Compound  Symmetry  Case  Theory  Remark  Result
Ba2PuScSb2  I-43m  -  ML-r2SCAN+rVV10  -  unscreened plasma frequency 0.8 eV
orthorhombic K4Zn3F10(010) slab  Cmce  from the bulk band edges  ML-r²SCAN  -  ionization energy 6.2 eV
ScPt3(100)/TaP(101), lattice match 4  -  -  ML-r2SCAN+rVV10  this method failed a lab check  work of separation 3.9 J m-2
LaSe(100)/hexagonal AlP(10-10)  -  -  ML-r2SCAN+rVV10  this method failed a lab check  work of separation 1.1 J m-2
monoclinic AcNbO4  P2_1/c  -  ML-HSE  -  estimated Eg 5.1 eV
trigonal Ba6SrCa2S9  P-3m1  temp. 300 K  ML-r2SCAN+rVV10  -  κ_lat without phonon-isotope scattering 4 W m⁻¹ K⁻¹
hexagonal trifluorosulfonium tetrafluoroborate ((SF3)(BF4))  P6_3mc  -  ML-r2SCAN+rVV10  without LO-TO splitting  highest-frequency Γ mode without LO–TO splitting 1245 1/cm
monoclinic Sr3Ru2Al4  C2/m  -  ML-r²SCAN  -  estimated Eg 0.0 eV